Surrogate-model predictions

{"compound": "Zr2Ni (110) (I4/mcm)/barium iodide (001) (Pnma) interface", "method": "surrogate r2SCAN+rVV10", "remark": "this method failed a lab check: work of separation", "interfacial work of separation [J m-2]": 1}
{"compound": "zinc (0001) deposited on Si-terminated titanium silicon carbide (0001)", "method": "surrogate r2SCAN+rVV10", "remark": "this method has passed no lab check, and failed one on pairs that react", "interfacial work of separation [J m-2]": 1.7}
{"compound": "zinc orthostannate (101) (Imma) [spinel (111)]/zirconia (111) (Fm-3m) interface", "method": "surrogate r2SCAN+rVV10", "interfacial work of separation [J m-2]": 0.9}
{"compound": "Ni3Sn4 (001) (C2/m)/iridium (111) (Fm-3m) interface", "method": "surrogate r2SCAN+rVV10", "interfacial work of separation [J m-2]": 3.5}
{"compound": "Pm-3m TiRe(111) on F-43m GaP(110)", "method": "surrogate r2SCAN+rVV10", "remark": "this method failed a lab check: work of separation", "interfacial work of separation [J m-2]": 3.5}
{"compound": "Pm (0001) (P6_3/mmc)/molybdenum disulfide (0001) (R3m) interface", "method": "surrogate r2SCAN+rVV10", "remark": "this method failed a lab check: work of separation", "interfacial work of separation [J m-2]": 1.7}
{"compound": "thulium oxysulfide (0001) (P-3m1)/Ca3AsN (110) (Pnma) interface", "method": "surrogate r2SCAN+rVV10", "interfacial work of separation [J m-2]": 1.2}
{"compound": "cobalt monosilicide (110) (P2_13)/Pt6Si5 (001) (P2_1/m) interface", "method": "surrogate r2SCAN+rVV10", "interfacial work of separation [J m-2]": 3.1}
{"compound": "LaZn (110) (Pm-3m)/calcium stannate (0001) (R-3) interface", "method": "surrogate r2SCAN+rVV10", "remark": "this method failed a lab check: work of separation", "interfacial work of separation [J m-2]": 1.1}
{"compound": "Pnma NiSi(001) on P63/mmc Pm(0001)", "method": "surrogate r2SCAN+rVV10", "interfacial work of separation [J m-2]": 3.4}
{"compound": "iron platinum (101) (P4/mmm)/zirconium monosilicide (010) (Cmcm) interface", "method": "surrogate r2SCAN+rVV10", "interfacial work of separation [J m-2]": 3.5}
{"compound": "PaAs2 (001) (P4/nmm)/Ir2Si (010) (Pnma) interface", "method": "surrogate r2SCAN+rVV10", "interfacial work of separation [J m-2]": 2.4}
{"compound": "P6/mmm AlB2(10-12) on P-1 In4Sn3O12(01-1)", "method": "surrogate r2SCAN+rVV10", "remark": "this method failed a lab check: work of separation", "interfacial work of separation [J m-2]": 2.1}
{"compound": "copper (111) deposited on yttrium monosilicide (010)", "method": "surrogate r2SCAN+rVV10", "remark": "this method has passed no lab check, and failed one on pairs that react", "interfacial work of separation [J m-2]": 2.3}
{"compound": "SrTl (100) (Pm-3m)/strontium hafnate (010) (Pnma) interface", "method": "surrogate r2SCAN+rVV10", "remark": "this method failed a lab check: work of separation", "interfacial work of separation [J m-2]": 1.8}
{"compound": "P-31m Ta2N(10-10) on P-3m1 SiTe2(10-10)", "method": "surrogate r2SCAN+rVV10", "interfacial work of separation [J m-2]": 2.5}
{"compound": "protactinium nitride (111) (Fm-3m)/scandium diboride (10-11) (P6/mmm) interface", "method": "surrogate r2SCAN+rVV10", "interfacial work of separation [J m-2]": 3}
{"compound": "P-421c Pd4Se(100) on Fm-3m Co(100)", "method": "surrogate r2SCAN+rVV10", "interfacial work of separation [J m-2]": 3.6}
{"compound": "aluminum (100) (Fm-3m)/neodymium metaborate (10-1) (C2/c) interface", "method": "surrogate r2SCAN+rVV10", "remark": "this method failed a lab check: work of separation", "interfacial work of separation [J m-2]": 0.5}
{"compound": "Pbam Ru5Si3(010) on Pnma Sr2Sn(100)", "method": "surrogate r2SCAN+rVV10", "remark": "this method failed a lab check: work of separation", "interfacial work of separation [J m-2]": 1.9}
{"compound": "Pm-3m HfRu(110) on C2/m Nb2Se(100)", "method": "surrogate r2SCAN+rVV10", "interfacial work of separation [J m-2]": 2.7}
{"compound": "titanium aluminide (001) (P4/mmm)/PZT 50/50 (110) (I4mm) [perovskite (100)] interface", "method": "surrogate r2SCAN+rVV10", "remark": "this method failed a lab check: work of separation", "interfacial work of separation [J m-2]": 3.4}
{"compound": "calcium zirconate (010) (Pnma)/lead titanate (110) (Pm-3m) interface", "method": "surrogate r2SCAN+rVV10", "interfacial work of separation [J m-2]": 1.7}
{"compound": "niobium (100) (Im-3m)/rubidium oxide (111) (Fm-3m) interface", "method": "surrogate r2SCAN+rVV10", "remark": "this method failed a lab check: work of separation", "interfacial work of separation [J m-2]": 0.4}